Calculated results with some random noise added

approximate HSE06 gives F on O's site next to P on Si's site in zircon-type HfSiO4 a binding energy when E_F lies at mid-gap of -1.26 eV.
approximate DFT (r2SCAN) predicts that vanadium migration by the interstitial mechanism in LiTaO3 in R3c (rhombohedral, charge +5) (remark: The lowest form's or the saddle's largest moves, in the smaller cell and then in HSE06, add up to over 0.8 Å, so HSE06's value is less sure) has an Em (3D) of 3.47 eV.
approximate HSE06 gives the first-neighbour pair formed by O occupying one As site and a single H interstitial in zinc-blende GaAs in F-43m a binding energy for O_As(+1) + H_i(-1) → O_As–H_i(0) of 2.35 eV.
approximate HSE06 predicts that the P_C substitutional defect adjacent to one Be atom in place of a host Si atom in 4H-SiC in P63mc has a complex binding energy, Be_Si(-1) + P_C(+1) → Be_Si–P_C(0) of 1.4 eV.